Machine-learning estimates, not calculations

crystal; symmetry; case; method; remark; result
α-Al2O3; -; nearest-neighbor pair of Sc replacing an Al atom and a C_Al substitution; ML-HSE06; shallow levels aren't counted; position of the -1/-3 level above the VBM 6.1 eV
monoclinic HfO2; -; I_O-Y_Hf pair; ML-HSE06; -; pair binding energy at total charge +2 1.11 eV
wurtzite AlN; P63mc; complex of Ge substituting for Al and Mo on the Al site; ML-HSE06; -; binding energy (positive if they attract) (Ge_Al(-1) + Mo_Al(0) → Ge_Al–Mo_Al(-1)) 0.91 eV
4H-SiC; P63mc; P_C-S_Si pair; ML-HSE06; shallow levels aren't counted; ε(+1/0) − E_V 3.05 eV